Estimated by a model fitted to DFT

m-HfO2, complex of a Sc_Hf substitution and tellurium replacing an oxygen atom | ML-HSE06 | binding energy for all-neutral constituents: 2.12 eV
monoclinic Ga2O3, Ti_Ga-N_i complex | ML-HSE06 (remark: shallow levels aren't counted) | transition level above valence band (+3/+2): 0.72 eV
alpha-quartz GeO2 (P3121), fluorine interstitial beside nickel at a germanium site | estimated HSE06 | binding energy (Fermi level at mid-gap): 0.68 eV
baddeleyite (ZrO2), Re on Zr's site next to interstitial Fe | estimated HSE06 (remark: shallow levels aren't counted) | thermodynamic +5/+4 level above the valence band: 1.73 eV
C (Fd-3m), 1NN complex of an extra Cl atom between lattice sites with Mg occupying one C site | ML-HSE06 | complex binding energy for total charge +2: 2.82 eV
bixbyite In2O3, Li interstitial directly beside C occupying one O site | estimated HSE06 | binding energy (positive if they attract) (C_O(+2) + Li_i(+1) + 3 e⁻ → C_O–Li_i(0)): 0.14 eV
4H-silicon carbide (P6₃mc, No. 186), defect pair of a Cl dopant on a C site and a vanadium dopant on a C site | ML-estimated HSE06 | association energy for Cl_C⁻ + vanadium_C⁻ -> (Cl_C-vanadium_C)²⁻ (> 0 is attractive): 0.52 eV
wurtzite AlN (P63mc), first-neighbour pair formed by the S_N substitutional defect and the Li_i defect | ML-estimated HSE06 | binding energy (positive if they attract) (between neutral defects): 1.13 eV